Estimates for ideal, clean interfaces

compound	method	remark	result
cubic SrTl(110)/cubic ScF$_{3}$(110)	surrogate r2SCAN+rVV10	this method failed a lab check: work of separation	work of separation per unit area 1.2 J m-2
tetragonal BiOBr(001)/tetragonal In$_{2}$S$_{3}$(001)	surrogate r2SCAN+rVV10	-	work of separation per unit area 0.3 J m-2
orthorhombic Pd$_{7}$Se$_{4}$(110)/hexagonal ZrNi$_{3}$(10$\bar{1}$1)	surrogate r2SCAN+rVV10	-	work of separation per unit area 3.7 J m-2
Fe(110)/litharge-type SnO(001) interface	surrogate r2SCAN+rVV10	this method failed a lab check: a work of adhesion's change between two substrates	interface separation energy 1.8 J m-2
Pm-3m LaPb3(110) on Pnma ZrGe(001)	surrogate r2SCAN+rVV10	-	work of separation per unit area 1.6 J m-2
cubic VRh$_{3}$(100)/cubic Ir(100)	surrogate r2SCAN+rVV10	-	work of separation per unit area 7.5 J m-2
orthorhombic Ni$_{2}$Si(101)/cubic Ir(100)	surrogate r2SCAN+rVV10	-	work of separation per unit area 5.1 J m-2
trigonal Ta$_{2}$C(0001)/tetragonal TiGa$_{3}$(001)	surrogate r2SCAN+rVV10	-	work of separation per unit area 4.6 J m-2
Pm-3m YPd3(111) on P-4m2 AlInAs2(100) [zincblende (110)]	surrogate r2SCAN+rVV10	this method failed a lab check: work of separation	work of separation per unit area 1.9 J m-2
monoclinic TiO(20$\bar{1}$)/cubic BaZrO$_{3}$(100)	surrogate r2SCAN+rVV10	this method failed a lab check: work of separation	work of separation per unit area 2.6 J m-2
hexagonal Ru(10$\bar{1}$1)/rhombohedral MgTiO$_{3}$(01$\bar{1}$2)	surrogate r2SCAN+rVV10	this method failed a lab check: work of separation	work of separation per unit area 1.9 J m-2
cubic Ni(111)/cubic Na(100)	surrogate r2SCAN+rVV10	-	work of separation per unit area 1.4 J m-2
cubic Na(110)/cubic HfB$_{12}$(100)	surrogate r2SCAN+rVV10	-	work of separation per unit area 1.5 J m-2
cubic HfMo$_{2}$(110)/cubic HgF$_{2}$(110)	surrogate r2SCAN+rVV10	this method failed a lab check: work of separation	work of separation per unit area 5 J m-2
cubic Ag(110)/cubic PdAs$_{2}$(110)	surrogate r2SCAN+rVV10	-	work of separation per unit area 1.8 J m-2
orthorhombic PtGe$_{2}$(010)/monoclinic As$_{2}$Te$_{3}$(100)	surrogate r2SCAN+rVV10	this method failed a lab check: work of separation	work of separation per unit area 0.5 J m-2
hexagonal AuSn(0001)/hexagonal YB$_{2}$(11$\bar{2}$0)	surrogate r2SCAN+rVV10	-	work of separation per unit area 2.7 J m-2
trigonal Ta$_{2}$N(10$\bar{1}$0)/cubic LiBr(100)	surrogate r2SCAN+rVV10	this method failed a lab check: work of separation	work of separation per unit area 0.8 J m-2
tetragonal Mn$_{2}$Au(001)/tetragonal Ag$_{2}$BaGeS$_{4}$(100)	surrogate r2SCAN+rVV10	this method failed a lab check: work of separation	work of separation per unit area 1.8 J m-2
cubic HfW$_{2}$(100)/cubic BaO(100)	surrogate r2SCAN+rVV10	this method failed a lab check: work of separation	work of separation per unit area 2 J m-2
tetragonal NbP(103)/hexagonal Co(10$\bar{1}$0)	surrogate r2SCAN+rVV10	-	work of separation per unit area 3.4 J m-2
Im-3m Li(100) on Pmc21 AlGaN2(010) [wurtzite (10-10)]	surrogate r2SCAN+rVV10	this method failed a lab check: work of separation	work of separation per unit area 1.8 J m-2
hexagonal Hf$_{5}$Si$_{3}$(0001)/hexagonal BaAgP(0001)	surrogate r2SCAN+rVV10	this method failed a lab check: work of separation	work of separation per unit area 2.2 J m-2
orthorhombic YGe$_{3}$(001)/hexagonal YSi$_{2}$(11$\bar{2}$0)	surrogate r2SCAN+rVV10	-	work of separation per unit area 1.7 J m-2